compound & space group & functional & ν_d \\
\hline
C17H15ClO & P-1, #2 & ML-r2SCAN+rVV10 shifted to the HSE06 gap & 16 \\
BaFe2Ta2(AsO4)6 & P2_1/c, #14 & ML-r2SCAN+U shifted to the HSE06 gap & 31 \\
Fr2LiAl3F12 & R-3m, #166 & ML-r2SCAN shifted to the HSE06 gap & 115 \\
Na2HgMnF8 & Cmmm, #65 & ML-r2SCAN+U shifted to the HSE06 gap & 31 \\
RbICl2 & R-3m & ML-r2SCAN+rVV10 shifted to the HSE06 gap & 17 \\
Cs3Gd2AlF12 & Pnnm & ML-r2SCAN shifted to the HSE06 gap & 113 \\
C14H22Cd2Br6O12 & P-1 & ML-r2SCAN+rVV10 shifted to the HSE06 gap & 37 \\
BiPSe4 & P2_1/c, #14 & ML-r2SCAN+rVV10 shifted to the HSE06 gap & 6.2 \\
KBaMn2SO9 & P2_1/m, #11 & ML-r2SCAN+U shifted to the HSE06 gap & 13 \\
TlCl3 & R-3 & ML-r2SCAN+rVV10 shifted to the HSE06 gap & 13 \\
CaHf4MnPb2O12 & Imm2, #44 & ML-r2SCAN shifted to the HSE06 gap & 28 \\
TlCrMo2O8 & Pnma, #62 & ML-r2SCAN+U shifted to the HSE06 gap & 24 \\
zinc succinate & C2/c, #15 & ML-r2SCAN shifted to the HSE06 gap & 58 \\
MgGaIO6 & P321, #150 & ML-r2SCAN shifted to the HSE06 gap & 43 \\
K3IrF6 & I-42m, #121 & ML-r2SCAN shifted to the HSE06 gap+SOC & 78 \\
Si7H10SeO3 & R3, #146 & ML-r2SCAN+rVV10 shifted to the HSE06 gap & 24 \\